# A fitted model's guesses for possibly hypothetical materials (not first-principles results)

Task: estimate the ML-r²SCAN result for La2Pd3CuSn4 in P-4m2, no. 115.
Answer: mean imaginary part of the interband dielectric function from 800 to 2500 nm 23.9

Task: estimate the ML-r²SCAN result for SrCa2Pd2Ge2 in R-3m, no. 166.
Answer: ε2 at 3 eV excluding the intraband (Drude) term 6.19

Q: What does ML-r2SCAN+rVV10 give for Tm2MgTiO6 in P21/c, no. 14?
A: The 13 component of the elastic stiffness tensor in Voigt notation is 118 GPa.

Q: What does ML-r²SCAN give for Nb12In3Sn in Pmmm, no. 47?
A: The density of states at the Fermi level is 1.43 per eV per atom.